A fitted model's guesses for real and hypothetical materials (not simulated directly).

crystal & symmetry & functional & valence-band hole effective mass [mₑ] \\
\hline
SrY2O(BO3)2 & P63/m & ML-r²SCAN+rVV10 & 2.8 \\